ML estimates for materials that may not exist

ML-r²SCAN gives Y4Zn5Ge6 [Cmc21] a predicted energy gap of 0.00 eV.